Learned estimates of DFT results for real and hypothetical materials (not calculations)

Calculations on K5CaAg2O4 (space group Pmmn) with ML-r²SCAN yield a highest plasma frequency of 1.6 eV.
With ML-r²SCAN, we obtain for Mg5RhIr2 (space group Pbam) a highest plasma frequency of 4.0 eV.
Calculations on La4In2GaSiAs3 (space group P4/mmm) with ML-r2SCAN+rVV10 yield a highest plasma frequency of 3.2 eV.
Calculations on Sc8LaC5 (space group C2/m) with ML-r²SCAN yield a highest plasma frequency of 1.7 eV.
With ML-r²SCAN, we obtain for Tc5BeSi2 (space group I4/mcm) a highest plasma frequency of 4.3 eV.
With ML-r²SCAN, we obtain for Cr13Mn3 (space group Amm2) a highest plasma frequency of 3.1 eV.
With ML-r²SCAN, we obtain for Ba24Sc3Ag2Pd2Se10 (space group P-62m) a highest plasma frequency of 1.1 eV.
Calculations on YV4O8 (space group P21/c) with ML-r²SCAN yield a highest plasma frequency of 0.6 eV.
Calculations on Y5InFe6Sn4B4 (space group Cmme) with ML-r²SCAN yield a highest plasma frequency of 2.4 eV.
With ML-r²SCAN, we obtain for Fe2WRu (space group P4/mmm) a highest plasma frequency of 5.3 eV.
Calculations on Zn8Pd3Pt9Rh4 (space group P-6m2) with ML-r²SCAN yield a highest plasma frequency of 4.5 eV.
With ML-r²SCAN, we obtain for Ba3Mn6Ga6Si20 (space group Pmmn) a highest plasma frequency of 2.2 eV.
Calculations on Sr2La4Hf8GaP2Pt6 (space group P1) with ML-r²SCAN yield a highest plasma frequency of 2.4 eV.
With ML-r²SCAN, we obtain for Mg4TiPd5 (space group Cmmm) a highest plasma frequency of 5.1 eV.
With ML-r²SCAN, we obtain for Hf2BBi (space group R-3m) a highest plasma frequency of 6.0 eV.
Calculations on Zr3AlIr2W (space group P-3m1) with ML-r²SCAN yield a highest plasma frequency of 3.4 eV.